Task: estimate the ML-r²SCAN+U result for Y₁₆Mo₁₅O₄₈Te (P-1, triclinic).
Answer: magnetisation 0.02 T